Fm-3m Co2FeAl(100) on Fd-3m Si(111) by ML-r2SCAN+rVV10 with HSE06 band edges (remark: this method failed a lab check) -> electron barrier 0.45 eV